crystal & symmetry & system & functional & CBM depth below vacuum [eV] \\
\hline
Cu2Al2Te3Se & C2 & (001) surface, from the bulk band edges & ML-r²SCAN+rVV10 & 3.64 \\